ML estimates (not simulated directly):

Ru3Lu on amorphous ZrO2 / ML-r²SCAN (remark: a learned potential made the glass; this method failed a lab check) / EWF: 4.0 eV
crystalline Cu on amorphous ZrO2 / ML-r²SCAN (remark: a learned potential made the glass; this method failed a lab check) / EWF: 4.2 eV
a-ZrO$_2$ with a crystalline MoY overlayer / ML-r²SCAN (remark: a learned potential made the glass; this method failed a lab check) / EWF: 3.5 eV
a-SiO$_2$ with a ZrRu overlayer / ML-r²SCAN (remark: a learned potential made the glass; this method failed a lab check) / EWF: 3.7 eV
a-HfO$_2$ with a La$_3$Ti overlayer, with 4.5 O/nm² at the interface / ML-r²SCAN (remark: a learned potential made the glass; this method failed a lab check) / EWF: 3.3 eV
Ta3Hf on amorphous Al2O3 / ML-r²SCAN (remark: a learned potential made the glass; this method failed a lab check) / EWF: 3.7 eV
a-Al$_2$O$_3$ with a largely disordered Re$_3$Ca overlayer, with 4.5 O/nm² at the interface / ML-r²SCAN (remark: a learned potential made the glass; this method failed a lab check) / EWF: 3.5 eV
WCr on amorphous HfSiO4 / ML-r²SCAN (remark: a learned potential made the glass; this method failed a lab check) / EWF: 4.2 eV
a-Al$_2$O$_3$ with an Ir$_3$Y overlayer, with 7 O/nm² at the interface / ML-r²SCAN (remark: a learned potential made the glass; this method failed a lab check) / EWF: 4.7 eV
Ru3W on amorphous ZrO2 / ML-r²SCAN (remark: a learned potential made the glass; this method failed a lab check) / EWF: 4.4 eV
a-Al$_2$O$_3$ with a RhSc overlayer / ML-r²SCAN (remark: a learned potential made the glass; this method failed a lab check) / EWF: 3.7 eV
a-Al$_2$O$_3$ with a RuCa overlayer / ML-r²SCAN (remark: a learned potential made the glass; this method failed a lab check) / EWF: 3.3 eV
a-ZrO$_2$ with a ReLa overlayer / ML-r²SCAN (remark: a learned potential made the glass; this method failed a lab check) / EWF: 3.5 eV
a-ZrO$_2$ with a Ta$_3$Ca overlayer, with 4.5 O/nm² at the interface / ML-r²SCAN (remark: a learned potential made the glass; this method failed a lab check) / EWF: 3.5 eV
a-Al$_2$O$_3$ with a crystalline Ta$_3$Nb overlayer / ML-r²SCAN (remark: a learned potential made the glass; this method failed a lab check) / EWF: 4.0 eV
crystalline Mo3Ni on amorphous ZrO2 / ML-r²SCAN (remark: a learned potential made the glass; this method failed a lab check) / EWF: 4.0 eV
a-SiO$_2$ with an InTa overlayer / ML-r²SCAN (remark: a learned potential made the glass; this method failed a lab check) / EWF: 4.2 eV
a-SiO$_2$ with a crystalline V overlayer / ML-r²SCAN (remark: a learned potential made the glass; this method failed a lab check) / EWF: 3.9 eV
a-Al$_2$O$_3$ with a crystalline Re$_3$SrC$_4$ overlayer, with 4.5 O/nm² at the interface / ML-r²SCAN (remark: a learned potential made the glass; this method failed a lab check) / EWF: 4.0 eV
a-ZrO$_2$ with a crystalline Mo$_3$ZrC$_4$ overlayer, with 4.5 O/nm² at the interface / ML-r²SCAN (remark: a learned potential made the glass; this method failed a lab check) / EWF: 4.0 eV
a-HfO$_2$ with a Sr$_3$Y overlayer / ML-r²SCAN (remark: a learned potential made the glass; this method failed a lab check) / EWF: 3.2 eV
a-Al$_2$O$_3$ with a largely disordered Sr overlayer / ML-r²SCAN (remark: a learned potential made the glass; this method failed a lab check) / EWF: 3.2 eV
a-HfO$_2$ with a Ru$_3$La overlayer, with 2 O/nm² at the interface / ML-r²SCAN (remark: a learned potential made the glass; this method failed a lab check) / EWF: 3.7 eV
CoPb on amorphous HfO2 / ML-r²SCAN (remark: a learned potential made the glass; this method failed a lab check) / EWF: 4.2 eV
a-ZrO$_2$ with a crystalline HfNbN$_2$ overlayer / ML-r²SCAN (remark: a learned potential made the glass; this method failed a lab check) / EWF: 3.8 eV
crystalline Nb3HfN4 on amorphous HfO2 / ML-r²SCAN (remark: a learned potential made the glass; this method failed a lab check) / EWF: 3.7 eV
crystalline PdZr on amorphous ZrO2 with 4.5 O/nm² between them / ML-r²SCAN (remark: a learned potential made the glass; this method failed a lab check) / EWF: 3.6 eV
Re3Ta on amorphous ZrO2 / ML-r²SCAN (remark: a learned potential made the glass; this method failed a lab check) / EWF: 4.1 eV
a-ZrO$_2$ with a largely disordered HfLu overlayer / ML-r²SCAN (remark: a learned potential made the glass; this method failed a lab check) / EWF: 3.5 eV
a-SiO$_2$ with a largely disordered PbTa overlayer / ML-r²SCAN (remark: a learned potential made the glass; this method failed a lab check) / EWF: 4.0 eV
a-HfO$_2$ with a crystalline InRu overlayer / ML-r²SCAN (remark: a learned potential made the glass; this method failed a lab check) / EWF: 4.3 eV
a-Al$_2$O$_3$ with a Cu$_3$Ca overlayer / ML-r²SCAN (remark: a learned potential made the glass; this method failed a lab check) / EWF: 3.4 eV